These calculated values have been blurred a little, so none is exact

monoclinic HfO2, Zr_Hf-V_Hf pair | approximate HSE06 (remark: the host may rearrange around Zr_Hf–v_Hf(0); the host may rearrange around Zr_Hf–v_Hf(-1)) | 0/-1 charge-state transition energy above the VBM: 1.69 eV
diamond, Mg replacing a C atom beside B on the C site | approximate HSE06 | binding energy (positive if they attract) (Fermi level at mid-gap): 0.52 eV
α-quartz SiO2, nearest-neighbor pair of the O vacancy and substitutional C on the O sublattice | approximate HSE06 (remark: C_O–v_O(+2) has rearranged away from the named sites; the host may rearrange around C_O–v_O(+2); a lower state of C_O–v_O(+2) may be missing; C_O–v_O(+2) may not be converged; C_O–v_O(+1) has rearranged away from the named sites) | transition level for +2/+1 relative to the VBM: 1.05 eV
germanium, In at a Ge site paired with the Ge vacancy | approximate HSE06 | E_C − ε(-2/-3): 0.29 eV
bulk 2H-MoS2, Nb on the Mo site beside F in place of one S atom | approximate HSE06 | energy of the 0/-1 transition above the valence band top: 1.41 eV
c-Si, nearest-neighbour pair of an interstitial Si atom and substitutional Sb on the Si site | approximate HSE06 | binding energy, neutral complex from neutral partners: 0.43 eV
sapphire (Al2O3), vacant oxygen site beside an oxygen vacancy | approximate HSE06 | pair binding energy at total charge +4: -0.84 eV
Hf0.5Zr0.5O2 in hafnia's polar orthorhombic form, with Hf and Zr in alternate (001) planes, Ga on Hf's site next to Sr on Hf's site | approximate HSE06 (remark: the host may rearrange around Ga_Hf–Sr_Hf(0); the host may rearrange around Ga_Hf–Sr_Hf(-1)) | 0/-1 charge-state transition energy above the VBM: 0.17 eV
3C-SiC, B on C's site next to a vacancy of Si | approximate HSE06 (remark: B_C–v_Si(0) can rearrange into a lower defect; v_Si can rearrange into a lower defect) | E_B (neutral): 1.98 eV
rock-salt MgO, N substituting for O paired with a single Na atom replacing Mg at nearest-neighbour distance | approximate HSE06 (remark: N_O–Na_Mg(+4) may not be converged; N_O(+4) may not be converged) | binding energy associated with N_O(+4) + Na_Mg(0) → N_O–Na_Mg(+4): 2.59 eV
bulk hexagonal BN, B on the N site paired with C in place of one N atom | approximate HSE06 (remark: B_N–C_N(-3) may not be converged) | -2/-3 charge-state transition energy above the VBM: 5.67 eV
SiGe, ordered as zinc blende (the real alloy is random), nearest-neighbour configuration of Sb on the Si sublattice and substitutional Sb on the Si site | approximate HSE06 | pair binding energy for a Fermi level at mid-gap: 0.28 eV
LaAlO3 (R-3c), Br(i), q = +1, rhombohedral | approximate HSE06 | migration barrier (in all three dimensions): 2.21 eV
monoclinic ZrO2, Cl replacing an O atom paired with Mg replacing a Zr atom | approximate HSE06 (remark: the host may rearrange around Cl_O(+3); the host may rearrange around Mg_Zr(+2)) | Fermi-level-dependent binding energy at the host's own trapped hole's level: 1.05 eV
rutile GeO2, diffusion of interstitial vanadium, charge state +2, unpaired electrons: 3 | approximate HSE | migration barrier (along [0 0 1]): 1.09 eV
CuAu-type InGaAs2, complex of the Si_In substitutional defect and the Si_In substitutional defect at nearest-neighbour separation, an ordered alloy | approximate HSE06 | neutral complex dissociation energy: -0.51 eV
2H-AlN, one Hf atom in place of a host Al atom as a nearest neighbour of interstitial H | approximate HSE06 (remark: at or just beyond a band edge in HSE06) | E_C − ε(-1/-2): -0.34 eV
WS2, Pd atom at an interstitial site carrying total charge 0, bulk 2H | approximate HSE06 | energy barrier for diffusion (excluding formation) (within the (0 0 1) plane): 0.47 eV
monoclinic Ga2O3, Zn_Ga substitution beside sulfur replacing an oxygen atom | approximate HSE06 | binding energy associated with S_O(+2) + Zn_Ga(-1) → S_O–Zn_Ga(+1): 1.32 eV
bixbyite Y2O3, substitutional Al on the Y site directly beside Hf substituting for Y | approximate HSE06 | ε(0/-1) above the valence band maximum: 5.37 eV
BeO (P63mc), Zr interstitial carrying total charge +2, wurtzite | approximate HSE06 (remark: If the spin changes on the way, to 2 unpaired electrons, the barrier in r2SCAN could be as low as 1.98 eV) | migration barrier (within the (0 0 1) plane): 2.23 eV
ZrSiO4 (I41/amd), +1 state of In atom at an interstitial site, zircon-type | approximate HSE06 | migration barrier (along [0 0 1]): 0.01 eV
zinc-blende GaSb, Te_Sb-V_Ga complex | approximate HSE06 | binding energy (positive if they attract) (Te_Sb(+1) + v_Ga(-1) → Te_Sb–v_Ga(0)): 0.68 eV
wurtzite GaN (P63mc), nearest-neighbor pair of a hydrogen atom at an interstitial site and a vacant nitrogen site | approximate HSE06 (remark: the atom fills the vacancy) | ε(+2/0) above the valence band maximum: 2.26 eV